Output of a DFT surrogate for known or invented materials (not calculations).

ML-r²SCAN+rVV10 run on bilayer MnI2 (remark: this method failed a lab check) finished: work of separation W_sep = 0.20 J m-2
ML-r²SCAN+rVV10 run on two-layer PtPS3 slab (remark: this method failed a lab check) finished: work of separation W_sep = 0.28 J m-2
ML-r²SCAN+rVV10 run on two-layer NbTe2 slab (remark: this method failed a lab check) finished: work of separation W_sep = 0.45 J m-2
ML-r²SCAN+rVV10 run on two-layer BaBi2Se4 slab (remark: this method failed a lab check) finished: work of separation W_sep = 0.29 J m-2